Estimated by a model fitted to DFT

formula & case & method & result \\
\hline
Ga2O3 & interstitial He with charge 0, β-phase & ML-estimated HSE06 & long-range migration barrier 0.5 eV \\
rutile GeO2 & As on interstitial sites in charge state +5 & estimated r2SCAN & hopping barrier for long-range diffusion 1.22 eV \\